ML-r²SCAN+rVV10 gives Y12CeSb3P7 (P2/c) an interband ε_2 at 1.5 eV of 9.7.